| Formula | Method | Remark | Result |
|---|---|---|---|
| Y0.5Bi0.5ScO3/YLuO3 on BaTi0.5Ge0.5O3(001) | an ML model of a dielectric-dependent hybrid+SOC | this method failed a lab check | barrier height for electrons going from Y<sub>0.5</sub>Bi<sub>0.5</sub>ScO<sub>3</sub> to YLuO<sub>3</sub> 1.73 eV |
| BaZr<sub>0.5</sub>Sn<sub>0.5</sub>O<sub>3</sub>/PbZrO<sub>3</sub> heterojunction, coherently strained to (001)-oriented NdGaO<sub>3</sub> | an ML model of a dielectric-dependent hybrid+SOC | this method failed a lab check | barrier height for electrons going from BaZr<sub>0.5</sub>Sn<sub>0.5</sub>O<sub>3</sub> to PbZrO<sub>3</sub> -2.05 eV |